This document contains no calculations or measurements, only machine-learned estimates of what each named method would give. Some random noise has been added.

Going by surrogate HSE06, the binding energy of the added interstitial for germanium containing interstitial Zr attached to a cluster of four Mg substituted next to a vacancy (remark: all defects neutral) should be 1.41 eV.
Within surrogate HSE06, the association energy (energy released on pairing, with all species neutral) for the nearest-neighbour pair of the N interstitial and one Au atom in place of a host Ge atom in SiGe, ordered as zinc blende (the real alloy is random) comes to 1.2 eV.
The predicted pairing energy (isolated neutral defects minus neutral pair, positive if bound) for Li at an interstitial site captured by a single Ge vacancy in SiGe (F-43m), using surrogate HSE06, is about 0.9 eV.
Density functional theory with surrogate HSE06 puts the attachment energy (one extra neutral interstitial joining a neutral cluster, positive if bound) for the O interstitial held at the vacancy-centred BV cluster in silicon at about 2.6 eV.
In this work, the binding energy for an interstitial H atom immediately neighbouring the N interstitial in germanium (remark: all defects neutral) at the surrogate HSE06 level is 2.9 eV.
With exchange and correlation described by surrogate HSE06, the pairwise binding energy for germanium containing one As atom in place of a host Ge atom and the Zr-on-Ge substitution as nearest neighbours (remark: all defects neutral) is about 0.9 eV.
The surrogate HSE06 neutral-pair binding energy (positive when the pair is more stable than its separate neutral parts) for the Na_Si substitutional defect as a nearest neighbour of Ag occupying one Si site in Si is 1.4 eV.
For substitutional Mg on the Si site and interstitial Ta in adjacent positions in the silicon lattice, surrogate HSE06 gives the defect-pair binding energy (all species neutral, positive for attraction) as 1.96 eV.
The surrogate HSE06 data give the association energy (energy released on pairing, with all species neutral) for Si (Fd-3m) containing Ta at a site normally held by Si and one Se atom in place of a host Si atom as nearest neighbours as 1.6 eV.
Using surrogate HSE06, we find that the pairing energy (isolated neutral defects minus neutral pair, positive if bound) for the Sc interstitial adjacent to Br occupying one Ge site in SiGe (F-43m) is about 2.4 eV.
Within surrogate HSE06, the incremental binding energy (separate cluster and interstitial minus the combined complex, all neutral) for interstitial B attached to the vacancy-dopant cluster Al3V in Ge comes to about 5.2 eV.
According to surrogate HSE06, the neutral-pair binding energy for a single Ta interstitial as a nearest neighbour of Ca occupying one Ge site in Ge equals 2.4 eV.
Note that the surrogate HSE06 neutral-state binding energy for a defect pair in germanium with Cl on a host lattice site next to one Hf atom in an interstitial position is 2.4 eV.
The surrogate HSE06 value of the binding energy (cost of moving the two defects far apart, all species neutral) for the 1NN complex of Zn at an interstitial site with the Ta_i defect in Si (Fd-3m) is about 0.99 eV.
